a (102)-oriented tetragonal Mg₂Si₅N₈ surface [P4̄2m, tetragonal] was studied in ML-DFT (r2SCAN), where its surface energy equals 2.44 J/m².
Within ML-r2SCAN+rVV10, Fm-3m ThGe(100) on Pnma GeSe(001) (remark: this method failed a lab check) is found to have a work of separation of 1.07 J/m².